This document contains no calculations or measurements, only machine-learned estimates of what each named method would give. Some random noise has been added.

Evaluating the segregation energy per dopant atom for Li at an interstitial site at the SiGe(001) face beneath a layer of NiSi2 (remark: an idealized interface) with ML-estimated r2SCAN gives -1.0 eV.
When the V_Cu defect paired with substitutional Pt on the Cu site at nearest-neighbour distance in cuprite Cu2O is treated with ML-estimated HSE06, the neutral-pair binding energy (positive when the pair is more stable than its separate neutral parts) is 1.7 eV.
For Bi on the Ge sublattice and substitutional Zn on the Ge site side by side in Ge (remark: all defects neutral), the defect-pair binding energy at the ML-estimated HSE06 level of theory is 1.16 eV.
With the ML-estimated r2SCAN+rVV10 functional, the relaxed film-substrate work of separation for the interface between Ca(001) and Hf-ended HfB2(0001) (aluminium diboride structure) containing F at 8.6 atoms per nm² (remark: this method has passed no lab check, and failed one on pairs that react) works out to 1.3 J/m2.
ML-estimated HSE06 predicts the total vacancy-dopant binding energy for a dopant-vacancy complex of composition Mg2S2V in Si (Fd-3m) (remark: all defects neutral) to be about 8.1 eV.
ML-estimated HSE06 puts the pair stabilization energy (energy saved by combining two neutral defects into a neutral complex) for the B_i defect and Bi at a site normally held by Ge side by side in SiGe (F-43m) at 0.30 eV.
According to ML-estimated r2SCAN, the interface segregation energy for the S-on-Si substitution at the interface of Ca on Si(001) (remark: an idealized interface) equals -4.6 eV.
The value we adopt for the ML-estimated r2SCAN relaxed separation work (lower of the values for leaving the impurity on the film or on the substrate) of Bi(0001) on MoO2(-101) (tugarinovite structure) with S at 1 monolayer coverage between them (remark: not checked against measurements) is 0.2 J/m2.
Within the ML-estimated r2SCAN approximation, the interfacial segregation energy (energy at the preferred interface site, taking the semiconductor interior as zero) for the Na_i defect in the interfacial region of TiNi2Ga/Si(001) (remark: an idealized interface) takes the value -0.5 eV.
Density functional theory with ML-estimated r2SCAN puts the segregation energy (dopant energy at the best interface site minus that inside the semiconductor) for the H_i defect at the interface of SiGe(001) with an overlayer of amorphous Hf0.7Al0.3O1.59N0.18 (remark: an idealized interface; a learned potential made the glass) at -1.0 eV.
With exchange and correlation described by ML-estimated HSE06, the defect-pair binding energy (all species neutral, positive for attraction) for a complex of the Cr-on-Ge substitution and one Au atom in place of a host Ge atom at nearest-neighbour separation in SiGe, ordered as zinc blende (the real alloy is random) is 0.8 eV.
When the first-neighbour pair formed by substitutional Hf on the Ge site and the Au_i defect in germanium (remark: all defects neutral) is treated with ML-estimated HSE06, the binding energy is 2.44 eV.
The relaxed adhesion energy (work per area to split the interface, minimized over which surface keeps the impurity) that ML-estimated r2SCAN+rVV10 assigns to the interface between Sn(100) and ZrN(110) (rock salt structure) containing 7.3 Cl atoms per square nanometre (remark: this method has passed no lab check, and failed one on pairs that react) is about 0.46 J/m2.
The ML-estimated HSE06 number for the defect-pair binding energy of the 1NN complex of the Ag interstitial with O on the Si sublattice in silicon (remark: all defects neutral) is 2.1 eV.
For substitutional Re on the Si site and C substituting for Si in adjacent positions in the Si lattice, the pair binding energy (energy of the isolated neutral defects minus that of the neutral pair) at the ML-estimated HSE06 level of theory is about 0.8 eV.
Next is one C atom in place of a host O atom directly beside S at a site normally held by O in MgO (Fm-3m), where ML-estimated HSE06 puts the pair binding energy (neutral charge states, negative if unbound) at 0.1 eV.
Evaluating the neutral-state binding energy for SiGe with substitutional Re on the Ge site sitting right next to one Ru atom in an interstitial position with ML-estimated HSE06 gives about 1.98 eV.
